These calculated values have been blurred a little, so none is exact

1. Al2O3, Ni interstitial carrying total charge +2, θ-phase, unpaired electrons: 2: approximate r2SCAN migration barrier (along [0 1 0]) 0.91 eV
2. InGaZnO4 (P2/m), Si-on-Ga substitution and N at a site normally held by O on neighbouring sites, an ordered alloy: approximate HSE06 transition level above valence band (+3/+2) 1.08 eV
3. α-quartz SiO2, zirconium at a silicon site paired with a potassium interstitial: approximate HSE06 charge-conserving binding energy for Zr_Si(0) + K_i(+1) → Zr_Si–K_i(+1) 0.25 eV
4. wurtzite AlN (P63mc), vacant N site beside O substituting for N: approximate HSE06 complex binding energy, O_N(0) + v_N(-1) → O_N–v_N(-1) 1.78 eV
5. tetragonal SrTiO3, substitutional La on the Sr site immediately neighbouring the V_Sr defect: approximate HSE06 (remark: sensitive to the host's soft mode; the perfect host can distort, which the reference lacks; La_Sr–v_Sr(+1) has rearranged away from the named sites; the host may rearrange around La_Sr–v_Sr(+1)) thermodynamic charge transition level (+1/-1) from the valence band 0.74 eV
6. zinc-blende GaAs, Be in place of one Ga atom next to Ga replacing an As atom: approximate HSE06 charge-conserving binding energy for Be_Ga(-1) + Ga_As(0) → Be_Ga–Ga_As(-1) 0.59 eV
7. bixbyite In2O3 (Ia-3), Al_In substitutional defect as a nearest neighbour of a single Mg atom replacing In: approximate HSE06 (remark: the host may rearrange around Al_In–Mg_In(+1)) binding energy for Al_In(+1) + Mg_In(0) → Al_In–Mg_In(+1) -0.2 eV
8. diamond, single Be atom replacing C paired with a vacancy on the C sublattice at nearest-neighbour distance: approximate HSE06 energy lowering upon pairing, Be_C(0) + v_C(+1) → Be_C–v_C(+1) 4.28 eV